Surrogate-model predictions

wurtzite aluminum nitride, complex of a S-for-N substitution and a Ta-for-Al substitution by ML-estimated HSE (remark: shallow levels aren't counted) => (+1/+2) level relative to the valence band maximum 3.41 eV
monoclinic hafnium oxide in P2$_{1}$/c, complex of a Li-for-Hf substitution and a Li-for-Hf substitution by ML-estimated HSE (remark: shallow levels aren't counted) => (−1/0) level relative to the valence band maximum 1.1 eV
α-Al2O3 in R-3c, I on O's site next to La on Al's site by ML-estimated HSE (remark: shallow levels aren't counted) => (−1/+1) level relative to the valence band maximum 7.23 eV
h-BN in P63/mmc, Ca on B's site next to interstitial C by surrogate HSE (remark: shallow levels aren't counted) => (0/+1) level relative to the valence band maximum 2.14 eV
beta-silicon nitride in P6$_{3}$/m, complex of a Ca-for-Si substitution and an O-for-N substitution by ML-predicted HSE (remark: shallow levels aren't counted) => (−3/−1) level relative to the valence band maximum 5.41 eV
diamond cubic Si in Fd-3m, Au on Si's site next to Sn on Si's site by estimated HSE (remark: shallow levels aren't counted) => (−1/0) level relative to the valence band maximum 0.67 eV
hexagonal lanthanum oxide, complex of an Al-for-La substitution and Fe in an interstitial position by ML-predicted HSE (remark: shallow levels aren't counted) => (+3/+4) level relative to the valence band maximum 1 eV
anatase titanium dioxide, complex of a Lu-for-Ti substitution and a S-for-O substitution by ML-estimated HSE (remark: shallow levels aren't counted) => (+1/+3) level relative to the valence band maximum 2.13 eV
4H-silicon carbide, complex of a Ge-for-C substitution and a C self-interstitial by ML-HSE (remark: shallow levels aren't counted) => (−1/0) level relative to the valence band maximum 2.66 eV
wurtzite zinc oxide in P6$_{3}$mc, complex of an Ag-for-Zn substitution and a C-for-Zn substitution by ML-predicted HSE (remark: shallow levels aren't counted) => (+1/+2) level relative to the valence band maximum 0.43 eV
beta-gallium oxide in C2/m, complex of a Fe-for-Ga substitution and a Mn-for-Ga substitution by ML-estimated HSE (remark: shallow levels aren't counted) => (0/+1) level relative to the valence band maximum 1.73 eV
monoclinic zirconia in P2$_{1}$/c, complex of a Mg-for-Zr substitution and a Te-for-O substitution by surrogate HSE (remark: shallow levels aren't counted) => (+2/+4) level relative to the valence band maximum 1.27 eV